Surrogate-model predictions

crystal; theory; remark; work of separation (WoS) [J/m2]
Pm-3m YMg(110) on P-4m2 InGaSb2(100) [zincblende (110)]; estimated r²SCAN+rVV10; this method failed a lab check: work of separation; 1.69
P63/mmc V2AlC(0001) on R-3 NiTiO3(0001); estimated r²SCAN+rVV10; this method failed a lab check: work of separation; 3.43
Fm-3m GeTe(110) on Cmcm Gd3NbO7(100); estimated r²SCAN+rVV10; -; 0.84
Ibam V6Si5(010) on P41212 TeO2(100); estimated r²SCAN+rVV10; this method failed a lab check: work of separation; 3.65